Approximate values from a learned model for possibly hypothetical materials

At the ML-r²SCAN+rVV10 with HSE06 band edges level, Fm-3m Ir2P(100) on Fm-3m LiF(100) (remark: this method failed a lab check) shows an n-type Schottky barrier of 5.4 eV.
At the ML-r2SCAN meta-GGA level, RhSbO4 (P21/c) shows a shear modulus G of 98 GPa.
At the ML-r2SCAN meta-GGA level, a dilute Al impurity in fcc Au shows a heat of solution ΔH_sol from the pure element of -0.8 eV.
At the ML-r²SCAN+rVV10 level, a monoclinic Y2MoO6(100)/hexagonal Sc2O2S(0001) stack (remark: this method failed a lab check) shows a separation work of 1.1 J/m^2.
According to ML-r²SCAN+rVV10, amorphous Hf59Al39Ni2 oxynitride with 31% N (remark: a learned potential made the glass) has a mass per unit volume of 7.7 g/cm3.
According to ML-r²SCAN, quasi-harmonic to first order, LaTa3Tl2Rh9 (P2/m) has a r2SCAN-calculated average linear thermal expansivity at T = 300 K of 10 10⁻⁶/K.
At the ML-r²SCAN with HSE06's shift level, Si25K13.3B2O59.7 glass (remark: a learned potential made the glass; this method failed a lab check) shows a predicted Tauc optical gap of 6.1 eV.
According to ML-HSE06 hybrid DFT, LiMo2AsS3 (Pm) has a predicted energy gap of 1.3 eV.
According to ML-r2SCAN meta-GGA, Mn2Ni3Si3(211) (Pbam) has a workfunction of 4.7 eV.
At the ML-r²SCANh level, Na3B6O10Br (Pnma) shows an electronic contribution to the dielectric constant of 2.4.
At the ML-r²SCAN+rVV10 on a learned potential's paths level, diffusion of interstitial Sr in Sr4Bi2O (I4/mmm) (ion charge: 2, path: the easiest) shows a barrier height for migration of 0.7 eV.
According to ML-r2SCAN meta-GGA, Pr2Dy4Mn3Fe6Pt3 (P4/nmm) has a shear modulus G of 37 GPa.
According to ML-HSEsol, Ba2MgGa6Ge3As12 (I-42m) has an electronic contribution to the dielectric constant of 12.
According to ML-r2SCAN meta-GGA, BaCaZn2 (Amm2) has a free-carrier plasma frequency of 3.3 eV.
At the ML-r2SCAN meta-GGA level, MgCd4Ag6Ge3S14 (P3221) shows an isotopically pure average lattice thermal conductivity at 300 K (r2SCAN, BTE) of 0.4 W m-1 K-1.
According to ML-r2SCAN meta-GGA, Mg3Cu7B2 (R-3m) has a resistivity ρ at 300 K of 12 micro-ohm cm.
At the ML-HSE06 + SOC level, the junction between InAlAs (In content 25%) and Hg0.6875Zn0.3125S0.75Se0.25, coherently strained to (001)-oriented AlP0.5625Sb0.4375 (remark: this method failed a lab check) shows a CBO (Hg0.6875Zn0.3125S0.75Se0.25 relative to In0.25Al0.75As) of -1.3 eV.
At the ML-r²SCAN+rVV10 level, a cubic RuAl(110)/α-Pa(110) stack (remark: this method failed a lab check) shows a separation work of 4.6 J/m^2.
At the ML-r²SCAN+rVV10 level, AgRh2F12 (P-1) shows a ΔH_f of -1.6 eV per atom.
At the ML-r2SCAN meta-GGA level, MnMg2 (I4/mcm) shows a bulk elastic modulus of 49 GPa.
At the ML-r2SCAN meta-GGA level, a dilute Ge impurity in Mg (I-43m) shows a heat of solution ΔH_sol from the pure element of -0.2 eV.
At the ML-r2SCAN meta-GGA level, Ba3Y2O5Te (P4/mmm) shows an electronic contribution to the dielectric constant of 4.6.
At the ML-HSE06 hybrid DFT level, Mn_Mo in orthorhombic Al2Mo3O12 (remark: further charges may be stable) shows a donor level (+1/0) above E_v of 1.5 eV.
At the ML-r2SCAN meta-GGA level, NaLiP2O6 (C2/c) shows a predicted energy gap of 6.3 eV.
At the ML-r²SCAN+rVV10 level, C13H14Cl6Bi3 (P-1) shows a m_h of 3.0 m_0.
At the ML-r2SCAN meta-GGA level, Nd2Sn2O7 (P2_1/c) (remark: without LO-TO splitting) shows a highest phonon wavenumber at q = 0 (without LO–TO splitting) of 779 cm^-1.
At the ML-r²SCAN+rVV10 level, amorphous Ge16Te65Se19 (remark: a learned potential made the glass) shows a mass per unit volume of 5.2 g/cm3.
At the ML-r²SCAN+rVV10 level, C12H19O4P (Pm) shows a m_h of 10 m_0.
At the ML-r²SCAN+rVV10 with HSE06 band edges level, a film of cubic AgSbF6(100) on TiO2(110) [P4_2/mnm] shows a VBO (AgSbF6 relative to TiO2) of -0.3 eV.
At the ML-r²SCAN+rVV10 level, SnS2O6F2 (P2_1/c) shows a shear modulus G of 11 GPa.
According to ML-r²SCAN+rVV10 with HSE06 band edges, a film of rhombohedral AgInO2(01-12) on cubic PbTe(100) has a VBO (AgInO2 relative to PbTe) of -1.3 eV.
At the ML-r2SCAN meta-GGA level, Na2BaBe2F8 (R-3m) shows a ΔH_f of -3.6 eV per atom.